Values estimated by a neural network for materials that may not exist

Q: What does ML-r2SCAN+rVV10 with HSE06 band edges give for a K(110) [Im-3m] contact on PbZrO<sub>3</sub>(001) [Pbam] (remark: this method failed a lab check)?
A: The E<sub>c</sub> − E<sub>F</sub> at the interface is -0.07 eV.

Q: What does ML-r2SCAN give for the (102) surface of GaNiBi<sub>2</sub> (space group P4/nmm)?
A: The workfunction is 4.16 eV.

Task: estimate the ML-r2SCAN+rVV10 result for Na<sub>4</sub>PbBi<sub>3</sub> (space group Pmma).
Answer: predicted E<sub>g</sub> 0.00 eV

Task: estimate the ML-r2SCAN+U result for MnFe<sub>7</sub>(AsO<sub>4</sub>)<sub>8</sub> (space group Pm).
Answer: electron effective mass m* 14.8 m_0